Output of a DFT surrogate:

## V2Zn9P4O24 [P1], (100) surface
ML-r²SCAN results
filled surface states above valence top: 0.274 eV

## MnW2F12 [P-1], (011) surface
ML-r²SCAN+U+rVV10 results
filled surface states above valence top: 0.427 eV

## Ge1 Li3 Na1 O4 [I4$_{1}$/a], (112) surface
ML-r²SCAN results
filled surface states above valence top: 0.95 eV

## Cu2Cr2GeO6 [C2/m], (010) surface
ML-r²SCAN results
filled surface states above valence top: 0.427 eV

## Cr1 O4 S1 Sc1 [C2/c], (001) surface
ML-r²SCAN+U results
filled surface states above valence top: 0.265 eV

## Ho2 O2 Se1 [P$\bar{3}$m1], (10$\bar{1}$0) surface
ML-r²SCAN results
filled surface states above valence top: 0.221 eV

## Ba2 O8 Sc3 Y1 [I4$_{1}$22], (110) surface
ML-r²SCAN results
filled surface states above valence top: 0.189 eV

## Bi1 O3 Y1 [P$\bar{1}$], (001) surface
ML-r²SCAN results
filled surface states above valence top: 0.157 eV

## barium triselenide (BaSe$_{3}$) [P$\bar{4}$2$_{1}$m], (100) surface
ML-r²SCAN+rVV10 results
filled surface states above valence top: 0.262 eV

## Cs2 F24 Fr6 Ge3 Si1 [C222$_{1}$], (130) surface
ML-r²SCAN+rVV10 results
filled surface states above valence top: 0.324 eV

## Ag1 Co1 O4 Pt1 [Imma], (110) surface
ML-r²SCAN+U results
filled surface states above valence top: 0.268 eV

## potassium phthalimide (C$_{8}$H$_{4}$KNO$_{2}$) [P2$_{1}$/c], (001) surface
ML-r²SCAN results
filled surface states above valence top: 0.160 eV

## GdAg(TeO4)2 [P-1], (001) surface
ML-r²SCAN results
filled surface states above valence top: 0.315 eV

## NGW (NaGdW$_{2}$O$_{8}$) [I$\bar{4}$], (110) surface
ML-r²SCAN results
filled surface states above valence top: 0.408 eV

## Sr2Fe(BO3)2 [C2/m], (20-1) surface
ML-r²SCAN+U results
filled surface states above valence top: 0.401 eV

## Hf3 K2 O8 [P4bm], (100) surface
ML-r²SCAN+U results
filled surface states above valence top: 0.296 eV

## C$_{12}$H$_{12}$Br$_{2}$CdN$_{2}$O$_{2}$ [P$\bar{1}$], (1$\bar{1}$0) surface
ML-r²SCAN+rVV10 results
filled surface states above valence top: 0.211 eV

## O8 Rb1 S2 Sc1 [P$\bar{3}$m1], (02$\bar{2}$1) surface
ML-r²SCAN results
filled surface states above valence top: 0.56 eV

## Ba1 Cl1 O3 V1 [Pnma], (201) surface
ML-r²SCAN results
filled surface states above valence top: 0.482 eV

## Ra3WO6 [P21/c], (010) surface
ML-r²SCAN results
filled surface states above valence top: 0.321 eV

## SrCaGe [Pnma], (101) surface
ML-r²SCAN results
filled surface states above valence top: 0.149 eV

## Ba1 Er1 Ga1 O7 Zn3 [P6$_{3}$mc], (11$\bar{2}$0) surface
ML-r²SCAN results
filled surface states above valence top: 0.378 eV

## O6 Pd1 Sb1 Y1 [P$\bar{3}$1c], (10$\bar{1}$2) surface
ML-r²SCAN results
filled surface states above valence top: 0.84 eV

## Ba1 F4 Pd1 [I4/mcm], (112) surface
ML-r²SCAN results
filled surface states above valence top: 0.379 eV